## GaAs/In0.3125Ga0.6875As0.125P0.875 on GaP(001)
ML-HSE06 + spin-orbit coupling results
remark: this method failed a lab check
hole barrier from the first layer into the second: 0.44 eV